Machine-learning estimates, not calculations

The Nb-on-Sn substitution as a nearest neighbour of the C_O substitutional defect in rutile SnO2 was studied in ML-estimated HSE06, where its binding energy (positive if they attract) (between neutral defects) equals 1.38 eV. Within ML-HSE06, As replacing a F atom paired with Si at a Ca site in fluorite CaF2 is found to have a binding energy (positive if they attract) (As_F(+6) + Si_Ca(+2) → As_F–Si_Ca(+8)) of -0.77 eV.